Surrogate-model predictions

compound; method; remark; interfacial work of separation [J m-2]
WN (101̄0) on BaNiO₃ (101̄0); surrogate r2SCAN+rVV10; this method failed a lab check: work of separation; 0.54
B (101̄1) on CsS (010); surrogate r2SCAN+rVV10; -; 1.18
YSb (100) on SrSn₂As₂ (0001); surrogate r2SCAN+rVV10; -; 0.47
I4/mmm MoSi2(001) on P-3m1 HfSe2(0001); surrogate r2SCAN+rVV10; this method failed a lab check: work of separation; 0.62
AgBr (100) on Rb₂Se (111); surrogate r2SCAN+rVV10; -; 0.46
V (111) on ZrSi₂ (021); surrogate r2SCAN+rVV10; -; 4.47
Ir (111) on NbB (001); surrogate r2SCAN+rVV10; -; 5.13
CoSn (202̄1) on WC (112̄0); surrogate r2SCAN+rVV10; -; 3.41
α-W (110) on RuAs₂ (010); surrogate r2SCAN+rVV10; this method failed a lab check: work of separation; 3.77
Ru (0001) on YNi₂ (111); surrogate r2SCAN+rVV10; -; 3.82
Cmcm NiB(010) on Pm-3m SrMg(111); surrogate r2SCAN+rVV10; -; 2.22
Ba₃SnO (111) on KDyS₂ (0001); surrogate r2SCAN+rVV10; this method failed a lab check: work of separation; 0.79
V₃Ge (100) on trigonal La₂O₃ (0001); surrogate r2SCAN+rVV10; this method failed a lab check: work of separation; 1.75
Pnma Ni2Si(001) on I41md NbP(103); surrogate r2SCAN+rVV10; -; 3.07
PrMg (110) on TiN (100); surrogate r2SCAN+rVV10; -; 1.65
PtTe₂ (0001) on Mn₂Au (001); surrogate r2SCAN+rVV10; -; 1.62
W₂C (101) on Nb₂AlC (101̄0); surrogate r2SCAN+rVV10; -; 4.29
Ba₂SnO₄ (001) on In₂Si₂O₇ (110); surrogate r2SCAN+rVV10; -; 0.76
P6/mmm ThNi2(10-11) on Pm-3m ScAl3(111); surrogate r2SCAN+rVV10; -; 2.78
LaZn₅ (0001) on Ta₂N (112̄1̄); surrogate r2SCAN+rVV10; -; 2.95
Pm-3m NbRh3(110) on I41/amd MoB(001); surrogate r2SCAN+rVV10; -; 4.78
β-gallia-structured Al₂O₃ (100) covered by Ba (110); surrogate r2SCAN+rVV10; this method failed a lab check: a work of adhesion's change between two substrates; 0.48
Ti₃Se₄ (101̄0) on Y₂BiO₂ (101); surrogate r2SCAN+rVV10; -; 1.32
TlF₃ (010) on BaAgP (101̄0); surrogate r2SCAN+rVV10; -; 2.02